Estimates, from a fitted model

# ML-estimated volume per atom [Å³]; ML-estimated highest phonon frequency ω_max [cm-1]; ML-estimated characteristic Debye temperature [K]; ML-estimated heat of formation [eV/atom]; ML-estimated shear modulus [gigapascals]
Tb<sub>3</sub>OsO<sub>7</sub> = 12.95 781 420 -3.1 81
HfCuO = 12.82 472 360 -1.7 83
Nb<sub>5</sub>Si<sub>4</sub>Ir<sub>4</sub> = 14.89 436 400 -0.8 130
Zn<sub>0.3</sub>Mg<sub>0.7</sub>Sb = 26.5 250 240 -0.30 24.5
rhombohedral Ca<sub>3</sub>Cu<sub>13</sub>Si<sub>2</sub> [#166] = 15.24 311 340 -0.20 43.2
CoFe<sub>1.8</sub>Cr<sub>0.2</sub>O<sub>4</sub> = 10.48 670 530 -1.7 62
monoclinic AgH<sub>5</sub>C<sub>3</sub>SeO<sub>2</sub> [#14] = 11.46 3274 220 -0.34 7.5
Gd<sub>7</sub>C<sub>2</sub>I<sub>12</sub>N = 33.6 494 140 -1.5 13.2
InGd<sub>2</sub>S<sub>4</sub>Cl = 22.2 346 260 -1.9 31.0
BaLuGaCuO5 = 12.79 718 390 -2.6 66
CaNaGa3N4 = 12.66 757 500 -0.69 71
Lu<sub>0.97</sub>Eu<sub>0.03</sub>PO<sub>4</sub> = 11.59 1079 490 -3.4 71
Sr<sub>2</sub>V<sub>3</sub>Cu<sub>7</sub>O<sub>12</sub>F<sub>9</sub> = 12.58 916 370 -2.2 34.4
Tm<sub>2</sub>Zn<sub>2</sub>O<sub>5</sub> = 12.71 671 390 -3.0 60
CuH<sub>6</sub>C<sub>2</sub>VO<sub>2</sub>F<sub>2</sub> = 9.45 3077 350 -1.0 14.8
Zr<sub>4</sub>Fe<sub>2</sub>O = 16.44 432 310 -1.0 58
YHfGe = 22.5 213 280 -0.79 52
EuAu = 27.5 106 150 -0.8 19.6
Rb6Ho21S34I = 26.3 337 240 -2.2 27.5
Rb<sub>0.93</sub>Co<sub>1.36</sub>V<sub>0.64</sub>F<sub>6</sub> = 14.34 634 320 -2.8 24.2
Bi<sub>3</sub>I<sub>5</sub>NiSe<sub>3</sub> = 32.8 227 130 -0.34 10.6
Si<sub>2.55</sub>Ge<sub>0.45</sub>H<sub>14</sub>C<sub>6</sub>N<sub>2</sub>O<sub>6</sub> = 10.20 3094 320 -0.8 8.0
Eu<sub>8</sub>C<sub>4</sub>Br<sub>9</sub>N<sub>7</sub> = 23.5 1179 180 -1.6 14.6
Ba<sub>3</sub>AgC<sub>2</sub>O<sub>7</sub>F<sub>3</sub> = 15.28 1596 270 -2.5 21.8